ML estimates.

[ML-r2SCAN+rVV10] a-N0.4Si0.34B0.17H0.09 (1.638 g/cc) (remark: a learned potential made the glass): E-modulus = 67 GPa
[ML-r2SCAN+rVV10] a-Ge34P30Se36 (remark: a learned potential made the glass): E-modulus = 32.0 GPa
[ML-r2SCAN+rVV10] a-Ti0.8Mg0.15B0.05OxNy (N/(N+O) = 0.25) (remark: a learned potential made the glass): E-modulus = 144 GPa
[ML-r2SCAN+rVV10] a-Bi45Sb27Te28 (remark: a learned potential made the glass): E-modulus = 27.4 GPa
[ML-r2SCAN+rVV10] amorphous Al52Ge22Na20Ni6 oxide (remark: a learned potential made the glass): E-modulus = 93 GPa
[ML-r2SCAN+rVV10] amorphous Al57Zr43 oxynitride with 49% N (remark: a learned potential made the glass): E-modulus = 162 GPa
[ML-r2SCAN+rVV10] amorphous Si74Co12Ge7B7 oxide (remark: a learned potential made the glass): E-modulus = 60 GPa
[ML-r2SCAN+rVV10] a-C0.43H0.35Si0.22 (1.573 g/cc) (remark: a learned potential made the glass): E-modulus = 68 GPa
[ML-r2SCAN+rVV10] a-SiO2-B2O3-GeO2-ZrO2 (12.4 mol% B2O3, 12.4 mol% GeO2 and 7.9 mol% ZrO2, balance SiO2) (remark: a learned potential made the glass): E-modulus = 52.0 GPa
[ML-r2SCAN+rVV10] a-B35H9P42Si14 (2.748 g/cc) (remark: a learned potential made the glass): E-modulus = 185 GPa
[ML-r2SCAN] amorphous Si49Co35B16 (remark: a learned potential made the glass; the modulus is about 15% above a fully relaxed glass's): E-modulus = 169 GPa
[ML-r2SCAN+rVV10] amorphous Si71Ta20Zr9 oxynitride with 74% N (remark: a learned potential made the glass): E-modulus = 177 GPa